These calculated values have been blurred a little, so none is exact

monoclinic HfO2, nearest-neighbor pair of a H interstitial and C substituting for O by approximate HSE06 → ε(-1/-3) above the valence band maximum 5.08 eV